| crystal | space group | case | theory | remark | (+1/0) thermodynamic transition level above the valence band edge [eV] |
|---|---|---|---|---|---|
| P3N5 | C2/c | O on N's site | ML-r²SCAN with HSE06 band edges | further charges may be stable | 2.93 |